ML estimates for real and hypothetical materials (not simulated directly):

Task: estimate the ML-HSE result for Li4CoSi3Cl24 (space group P21/m).
Answer: high-frequency dielectric constant 3.1

Task: estimate the ML-r2SCAN+rVV10 result for Al3Bi3TeAu (space group Amm2).
Answer: K_0 40 GPa